Surrogate-model predictions

alpha-quartz SiO2 (P3221), P on Si's site next to S on O's site; ML-predicted HSE06; binding energy (positive if they attract) (P_Si(+1) + S_O(+1) → P_Si–S_O(+2)): -1.28 eV